| Crystal | Theory | Remark | n-type barrier height [eV] |
|---|---|---|---|
| PdCu on InGaP2(001) | ML-r2SCAN with HSE06 band edges | this method failed a lab check | 0.87 |
| Zr5Ge3 on CdS(000-1) | ML-r2SCAN with HSE06 band edges | this method failed a lab check | 0.28 |
| rhodium silicide contact to zinc oxide (0001) | ML-r2SCAN with HSE06 band edges | this method failed a lab check | -0.55 |
| barium monosilicide contact to 3C-SiC(001) | ML-r2SCAN with HSE06 band edges | this method failed a lab check | 0.41 |
| TiPt8 on diamond(001) | ML-r2SCAN with HSE06 band edges | this method failed a lab check | 4.42 |
| Ta$_{2}$Co contact to InGaP$_{2}$(110) | ML-r2SCAN with HSE06 band edges | this method failed a lab check | 0.81 |
| YPb$_{2}$ contact to InAlP$_{2}$(001) | ML-r2SCAN with HSE06 band edges | this method failed a lab check | 0.86 |
| tungsten diboride contact to 3C-SiC(001) | ML-r2SCAN with HSE06 band edges | this method failed a lab check | 0.58 |
| NbRh contact to germanium(111) | ML-r2SCAN with HSE06 band edges | this method failed a lab check | 0.57 |
| Mg$_{2}$Cu contact to aluminum nitride (0001) | ML-r2SCAN with HSE06 band edges | this method failed a lab check | 2.59 |
| TiCu$_{2}$Al contact to gallium nitride (10$\bar{1}$0) | ML-r2SCAN with HSE06 band edges | this method failed a lab check | 0.66 |
| V$_{3}$Pt contact to AlGaN$_{2}$(000$\bar{1}$) | ML-r2SCAN with HSE06 band edges | this method failed a lab check | 1.97 |
| MgIn contact to H-terminated diamond(001) | ML-r2SCAN with HSE06 band edges | this method failed a lab check | 4.89 |
| ScP on SiGe(110) | ML-r2SCAN with HSE06 band edges | this method failed a lab check | 0.64 |
| ScPt contact to SiGe(110) | ML-r2SCAN with HSE06 band edges | this method failed a lab check | 0.57 |
| erbium contact to AlGaN$_{2}$(0001) | ML-r2SCAN with HSE06 band edges | this method failed a lab check; 4f levels left out | 1.21 |